Output of a DFT surrogate for possibly hypothetical materials (not simulated directly)

formula & space group & functional & result \\
\hline
tetragonal Mn$_{2}$CoGe & P4/mmm & ML-r²SCAN & ratio of bulk modulus to shear modulus 1.84 \\
monoclinic CuH$_{2}$ & P2$_{1}$/c & ML-PBEsol+U & ionic dielectric constant 2.71 \\